Output of a DFT surrogate.

- β-Al1.25In0.25Ga0.5O3/β-Al0.5Ga1.5O3 on β-In0.25Ga1.75O3(−201): an ML model of a dielectric-dependent hybrid + spin-orbit coupling (remark: this method failed a lab check) hole barrier from the first layer into the second -0.15 eV